Estimates, from a fitted model

Each compound, then its ML-estimated band gap E_g [eV]
CaNb<sub>4</sub>O<sub>11</sub>: 3.7
Ga<sub>4</sub>Te<sub>6</sub>Br<sub>6</sub>O<sub>9</sub>: 2.8
La<sub>1.4</sub>Gd<sub>0.6</sub>Ti<sub>2</sub>O<sub>7</sub>: 3.6
K<sub>2</sub>IrO<sub>3</sub>: 0.36
Cu<sub>2</sub>Te<sub>1.92</sub>W<sub>0.08</sub>Br<sub>2</sub>O<sub>5</sub>: 2.2
tetragonal ErVO<sub>3.8</sub>Se<sub>0.2</sub> (space group I4<sub>1</sub>/amd, No. 141): 2.4
Re2B2P4S17: 1.7
Re<sub>2.7</sub>Pd<sub>0.3</sub>Se<sub>7</sub>Br<sub>7</sub>: 1.2
Hf0.1Zr0.9S2: 1.8
Ga<sub>1.995</sub>Ti<sub>0.005</sub>O<sub>3</sub>: 4.9
Na2In2Ga6GeS15: 3.2
CuGa<sub>2</sub>Te<sub>4</sub>: 1.0
Al0.66In0.34P: 2.4
Cu<sub>2</sub>CdSiSe<sub>4</sub>: 1.9
CuTi<sub>0.6</sub>Sn<sub>1.4</sub>S<sub>4</sub>: 0.63
Nd<sub>2</sub>Pb<sub>1.6</sub>Ge<sub>0.4</sub>O<sub>7</sub>: 2.7